Estimates, from a fitted model

ML-estimated Debye characteristic temperature [K]:
Ba₀.₄₂Ni₄Sb₁₀.₄Sn₁.₆: 250
C₂LaRu: 390
CeMgSi₃: 360
Nb₀.₁₁Ti₀.₈₉Se₂: 230
Fe₆MgSn₆: 340
Ti2As: 390
Zr2Ni0.78Fe0.22: 220
Ga₆Ge₃Na₁₀: 270
Sc3Zr2Ca3Al2: 300
YbGe3: 290
P2₁/m Cu₂GaHO₉V₂: 450
Fd3̄m GeIr₆Mo₆: 370
Ti₃Co₀.₁₅Pt₀.₈₅: 330
C₄ClCoO₄: 240
Re₃Si₅Sm₂: 350
SrSi3: 410
Li₀.₂₈₈Tl₀.₀₁₂TaS₂: 250
O₀.₁Ni₀.₉: 440
Ni₂Te: 260
P6₃/mmc Re₀.₃Ru₀.₇: 500
Pd₃Zn₂: 320
Be3Al2Si6Se18: 250
cesium hydrosulfide: 150
Cs₂S₂Te: 150